# Neural-network predictions for known or invented materials

Ge1 Mg1 S4 Zn1 (No. 82), temperature: 300 by ML-r²SCAN+rVV10 => direction-averaged phonon thermal conductivity of the isotopically pure crystal at 300 K from the Boltzmann transport equation with r2SCAN 8.9 W/(m·K)
Y2(CN2)3 (R-3c), at 300 K by ML-DFT-r2SCAN => isotopically pure lattice thermal conductivity 2.67 W/(m·K)